Machine-learning estimates for known or invented materials (not simulated directly):

With ML-DFT-r2SCAN, we obtain for Si0.89Y0.11O1.27N0.45 glass (remark: a learned potential made the glass) a predicted gap with tail states of 3.68 eV. With ML-DFT-r2SCAN, we obtain for Al2O3-Ta2O5-SiO2 glass (molar ratio 47.5:19.2:33.3) (remark: a learned potential made the glass) a predicted gap with tail states of 3.88 eV. Calculations on a-SiAlYTiON (25.2 at.% Si, 8.8 at.% Al, 2.7 at.% Y, 1.5 at.% Ti, 44.5 at.% O and 17.3 at.% N) with ML-DFT-HSE06 (remark: a learned potential made the glass) yield a predicted gap with tail states of 3.80 eV. Calculations on Te38Sb19Ga16S15Se12 glass with ML-DFT-HSE06 (remark: a learned potential made the glass) yield a predicted gap without tail states of 1.59 eV. With ML-DFT-HSE06, we obtain for Si0.47Sc0.28Sr0.25O1.13N0.32 glass (remark: a learned potential made the glass) a predicted gap with tail states of 4.32 eV. With ML-DFT-HSE06, we obtain for amorphous Ga74Al26 oxynitride with 35% N (remark: a learned potential made the glass) a predicted gap with tail states of 3.29 eV. Calculations on Te62As16Ge15Sb7 glass with ML-DFT-HSE06 (remark: a learned potential made the glass) yield a predicted gap without tail states of 1.29 eV. With ML-DFT-HSE06, we obtain for amorphous Y64Si25Ti11 oxide (remark: a learned potential made the glass) a predicted gap with tail states of 4.77 eV. Calculations on SiO2-MgO-Al2O3 glass (molar ratio 56.2:31.5:12.4) with ML-DFT-r2SCAN (remark: a learned potential made the glass) yield a predicted gap with tail states of 4.34 eV. With ML-DFT-r2SCAN, we obtain for amorphous La49Sc35Si16 oxide (remark: a learned potential made the glass) a predicted gap with tail states of 4.15 eV. With ML-DFT-HSE06, we obtain for amorphous Sb45Al40Y15 oxide (remark: a learned potential made the glass) a predicted gap with tail states of 4.16 eV. Calculations on Se59Sb22Si19 glass with ML-r2SCAN+D3 (remark: a learned potential made the glass) yield a predicted gap without tail states of 1.86 eV.